A fitted model's guesses for real and hypothetical materials (not calculations):

Within ML-r²SCAN+rVV10, RuAl(110) on Sn-ended CaSnO3(010) (orthorhombic perovskite structure) (remark: this method failed a lab check) is found to have a min(W_sep, 2γ_metal) of 2.31 J/m^2.

Within ML-r²SCAN+rVV10, a Ba(110) coating on MoN(0001) (remark: this method failed a lab check) is found to have a min(W_sep, 2γ_metal) of 0.79 J/m^2.

Within ML-r²SCAN+rVV10, an Al3Sc(111) coating on YF3(010) (remark: this method failed a lab check) is found to have a min(W_sep, 2γ_metal) of 0.430 J/m^2.

a Cu(001) coating on LaGaO3(120) was studied in ML-r²SCAN+rVV10 (remark: this method failed a lab check), where its min(W_sep, 2γ_metal) equals 1.21 J/m^2.

Within ML-r²SCAN+rVV10, a Pd(001) coating on Cu2O(111) (remark: this method failed a lab check) is found to have a min(W_sep, 2γ_metal) of 2.27 J/m^2.

Within ML-r²SCAN+rVV10, a Pd(001) coating on YTaO4(−111) (remark: this method failed a lab check) is found to have a min(W_sep, 2γ_metal) of 1.12 J/m^2.

a Cu(111) coating on NbSi2(0001) was studied in ML-r²SCAN+rVV10 (remark: this method failed a lab check), where its min(W_sep, 2γ_metal) equals 3.51 J/m^2.

a W(110) coating on LaB6(111) was studied in ML-r²SCAN+rVV10 (remark: this method failed a lab check), where its min(W_sep, 2γ_metal) equals 3.16 J/m^2.

Within ML-r²SCAN+rVV10, a CuZn(110) coating on YVO4(100) (remark: this method failed a lab check) is found to have a min(W_sep, 2γ_metal) of 0.62 J/m^2.

Within ML-r²SCAN+rVV10, RuAl(110) on Ti-ended Ti3AlC2(0001) (312 MAX structure) (remark: this method failed a lab check) is found to have a min(W_sep, 2γ_metal) of 5.0 J/m^2.

Within ML-r²SCAN+rVV10, a Rh(001) coating on W2B(101) (remark: this method failed a lab check) is found to have a min(W_sep, 2γ_metal) of 5.7 J/m^2.

a Sr(111) coating on Co-ended CoSi(111) was studied in ML-r²SCAN+rVV10 (remark: this method failed a lab check), where its min(W_sep, 2γ_metal) equals 0.84 J/m^2.

a V(110) coating on WO3(001) was studied in ML-r²SCAN+rVV10 (remark: this method failed a lab check), where its min(W_sep, 2γ_metal) equals 2.78 J/m^2.

a Nb(110) coating on Mo-ended MoB2(0001) was studied in ML-r²SCAN+rVV10 (remark: this method failed a lab check), where its min(W_sep, 2γ_metal) equals 5.1 J/m^2.

Within ML-r²SCAN+rVV10, a W(110) coating on LiTaO3(10−10) (remark: this method failed a lab check) is found to have a min(W_sep, 2γ_metal) of 1.87 J/m^2.

Within ML-r²SCAN+rVV10, a Pb(111) coating on PbO(001) (remark: this method failed a lab check) is found to have a min(W_sep, 2γ_metal) of 0.346 J/m^2.

a Cu(001) coating on TiSi(210) was studied in ML-r²SCAN+rVV10 (remark: this method failed a lab check), where its min(W_sep, 2γ_metal) equals 3.01 J/m^2.

Within ML-r²SCAN+rVV10, a CoAl(110) coating on CoSi(110) (remark: this method failed a lab check) is found to have a min(W_sep, 2γ_metal) of 3.50 J/m^2.

Within ML-r²SCAN+rVV10, a Cd(0001) coating on Mg2SiO4(100) (remark: this method failed a lab check) is found to have a min(W_sep, 2γ_metal) of 0.66 J/m^2.

an Al(001) coating on TiSi(210) was studied in ML-r²SCAN+rVV10 (remark: this method failed a lab check), where its min(W_sep, 2γ_metal) equals 2.27 J/m^2.

Within ML-r²SCAN+rVV10, Cu(001) on RuO2(110) (rutile structure) (remark: this method failed a lab check) is found to have a min(W_sep, 2γ_metal) of 2.16 J/m^2.

CuAu(101) on Si-ended V3Si(111) (A15 structure) was studied in ML-r²SCAN+rVV10 (remark: this method failed a lab check), where its min(W_sep, 2γ_metal) equals 2.84 J/m^2.

Within ML-r²SCAN+rVV10, Ba(110) on NaCl(110) (rock salt structure) (remark: this method failed a lab check) is found to have a min(W_sep, 2γ_metal) of 0.400 J/m^2.

a Sb(0001) coating on C-ended MoC(0001) was studied in ML-r²SCAN+rVV10 (remark: this method failed a lab check), where its min(W_sep, 2γ_metal) equals 0.59 J/m^2.

Within ML-r²SCAN+rVV10, Ag(001) on SrMoO4(112) (scheelite structure) (remark: this method failed a lab check) is found to have a min(W_sep, 2γ_metal) of 0.58 J/m^2.

a Pd(001) coating on N-ended Ta2N(−12−11) was studied in ML-r²SCAN+rVV10 (remark: this method failed a lab check), where its min(W_sep, 2γ_metal) equals 4.04 J/m^2.

Within ML-r²SCAN+rVV10, a Cu(001) coating on ThO2(110) (remark: this method failed a lab check) is found to have a min(W_sep, 2γ_metal) of 1.07 J/m^2.

Within ML-r²SCAN+rVV10, Nb(110) on N-ended TaN(10−12) (tungsten carbide structure) (remark: this method failed a lab check) is found to have a min(W_sep, 2γ_metal) of 4.00 J/m^2.

Cu3Au(111) on SiO2(101) (α-cristobalite structure) was studied in ML-r²SCAN+rVV10 (remark: this method failed a lab check), where its min(W_sep, 2γ_metal) equals 0.325 J/m^2.

Within ML-r²SCAN+rVV10, a Ca(001) coating on MoSi-ended Mo3Si(001) (remark: this method failed a lab check) is found to have a min(W_sep, 2γ_metal) of 1.10 J/m^2.

a Fe(110) coating on TaSi2(11−21) was studied in ML-r²SCAN+rVV10 (remark: this method failed a lab check), where its min(W_sep, 2γ_metal) equals 4.22 J/m^2.

Within ML-r²SCAN+rVV10, an Al(001) coating on baddeleyite-type ZrO2(−111) (remark: this method failed a lab check) is found to have a min(W_sep, 2γ_metal) of 1.12 J/m^2.